Properties predicted by machine learning for real and hypothetical materials.

Crystal  Symmetry  Method  Estimated band gap [eV]
Mn₄AlRuAu₄ intermetallic  Cc, No. 9  ML-r2SCAN  0.0